Q: What does ML-DFT (r2SCAN) give for GaMg2N4Sb [Pmn2_1, #31] (300 K)?
A: The isotopically pure lattice thermal conductivity is 64 W/(m K).

Task: estimate the ML-r²SCAN+U result for CrFO3Te [P-1, #2] (300 K).
Answer: isotopically pure lattice thermal conductivity 8.6 W/(m K)

Task: estimate the ML-DFT (r2SCAN) result for Ge2K2O7Zr [C2/c, #15] (300 K).
Answer: isotopically pure lattice thermal conductivity 2.04 W/(m K)

Q: What does ML-DFT (r2SCAN) give for Co2Ga2N4OZn [C2/m, #12]?
A: The mean lattice thermal conductivity with one isotope of each element at 300 K by the Boltzmann equation in r2SCAN is 29.0 W/(m K).

Task: estimate the ML-DFT (r2SCAN) result for Hf2O6Zr [Cmmm, #65] (temperature: 300).
Answer: mean lattice thermal conductivity with one isotope of each element at 300 K by the Boltzmann equation in r2SCAN 17.4 W/(m K)

Q: What does ML-DFT (r2SCAN) give for Al2F2GeSe4 [Pnma, #62]?
A: The mean lattice thermal conductivity with one isotope of each element at 300 K by the Boltzmann equation in r2SCAN is 5.0 W/(m K).

Q: What does ML-DFT (r2SCAN) give for Ag3GaO5Si [C2/c, #15] (300 K)?
A: The isotopically pure lattice thermal conductivity is 1.64 W/(m K).

Task: estimate the ML-DFT (r2SCAN) result for Ba7Bi6GeO18 [R-3, #148] (300 K).
Answer: isotopically pure lattice thermal conductivity 0.95 W/(m K)

Q: What does ML-DFT (r2SCAN) give for HfO8W2 [P-3m1, #164]?
A: The mean lattice thermal conductivity with one isotope of each element at 300 K by the Boltzmann equation in r2SCAN is 2.67 W/(m K).

Q: What does ML-DFT (r2SCAN) give for Na2Re3S6 [C2, #5] (300 K)?
A: The isotopically pure lattice thermal conductivity is 1.80 W/(m K).

Q: What does ML-DFT (r2SCAN) give for LiO2Y [Immm, #71]?
A: The mean lattice thermal conductivity with one isotope of each element at 300 K by the Boltzmann equation in r2SCAN is 7.1 W/(m K).

Q: What does ML-DFT (r2SCAN) give for Cu2MgS2SnTe2 [P321, #150] (300 K)?
A: The isotopically pure lattice thermal conductivity is 3.7 W/(m K).

Task: estimate the ML-DFT (r2SCAN) result for Ga2O7Si2 [Pmn2_1, #31].
Answer: mean lattice thermal conductivity with one isotope of each element at 300 K by the Boltzmann equation in r2SCAN 8.0 W/(m K)

Task: estimate the ML-DFT (r2SCAN) result for CsSrP [Pnma] (at 300 K).
Answer: isotopically pure lattice thermal conductivity 0.98 W/(m K)

Q: What does ML-DFT (r2SCAN) give for CuHgP4YZn [C2/m, #12] (300 K)?
A: The isotopically pure lattice thermal conductivity is 2.11 W/(m K).

Task: estimate the ML-DFT (r2SCAN) result for Hf2La3O16Ta2Y [P-1, #2].
Answer: mean lattice thermal conductivity with one isotope of each element at 300 K by the Boltzmann equation in r2SCAN 2.95 W/(m K)

Task: estimate the ML-r²SCAN+rVV10 result for Al2P4SiZn [I-42m, #121].
Answer: mean lattice thermal conductivity with one isotope of each element at 300 K by the Boltzmann equation in r2SCAN 36 W/(m K)

Q: What does ML-r²SCAN+rVV10 give for GaFe8NiGe2O18 [C2/c]?
A: The mean lattice thermal conductivity with one isotope of each element at 300 K by the Boltzmann equation in r2SCAN is 12.7 W/(m K).

Task: estimate the ML-DFT (r2SCAN) result for BiIrO8Sc2 [Cmmm, #65] (300 K).
Answer: isotopically pure lattice thermal conductivity 18.4 W/(m K)

Q: What does ML-r²SCAN+rVV10 give for Na2PdS2 [Cmc21]?
A: The mean lattice thermal conductivity with one isotope of each element at 300 K by the Boltzmann equation in r2SCAN is 2.77 W/(m K).

Task: estimate the ML-r²SCAN+rVV10 result for Ca4GeS3SeTe2 [P-42_1c, #114] (300 K).
Answer: isotopically pure lattice thermal conductivity 1.33 W/(m K)

Task: estimate the ML-r²SCAN+rVV10 result for Ca2Hf3O14Ti3 [C2/c, #15] (temperature: 300).
Answer: mean lattice thermal conductivity with one isotope of each element at 300 K by the Boltzmann equation in r2SCAN 2.25 W/(m K)

Q: What does ML-r²SCAN+rVV10 give for CsRbS6Tl2Zn2 [C2, #5]?
A: The mean lattice thermal conductivity with one isotope of each element at 300 K by the Boltzmann equation in r2SCAN is 0.53 W/(m K).

Q: What does ML-r²SCAN+U give for As2BaO8V [C2/m, #12] (300 K)?
A: The isotopically pure lattice thermal conductivity is 1.87 W/(m K).

Q: What does ML-DFT (r2SCAN) give for Ag2O4Rb2Ti [P-1, #2] (temperature: 300)?
A: The mean lattice thermal conductivity with one isotope of each element at 300 K by the Boltzmann equation in r2SCAN is 0.76 W/(m K).

Q: What does ML-r²SCAN+U give for CsSiF4·2H2O [C2/c, #15] (300 K)?
A: The isotopically pure lattice thermal conductivity is 0.85 W/(m K).

Q: What does ML-r²SCAN+U give for Cu3MgMn4O12 [Im-3] (at 300 K)?
A: The isotopically pure lattice thermal conductivity is 7.5 W/(m K).

Q: What does ML-DFT (r2SCAN) give for CdLa2O4 [Fd-3m, #227] (300 K)?
A: The isotopically pure lattice thermal conductivity is 5.9 W/(m K).

Task: estimate the ML-DFT (r2SCAN) result for Sr2Gd(CO3)2F3 [Pbcn] (at 300 K).
Answer: isotopically pure lattice thermal conductivity 1.62 W/(m K)

Q: What does ML-DFT (r2SCAN) give for elpasolite F6NaRb2Sc (300 K)?
A: The isotopically pure lattice thermal conductivity is 1.73 W/(m K).

Task: estimate the ML-DFT (r2SCAN) result for Br2Mn [P-3, #147] (temperature: 300).
Answer: mean lattice thermal conductivity with one isotope of each element at 300 K by the Boltzmann equation in r2SCAN 1.77 W/(m K)

Task: estimate the ML-r²SCAN+rVV10 result for K2Al3Zn3Bi3S24 [P-1].
Answer: mean lattice thermal conductivity with one isotope of each element at 300 K by the Boltzmann equation in r2SCAN 0.65 W/(m K)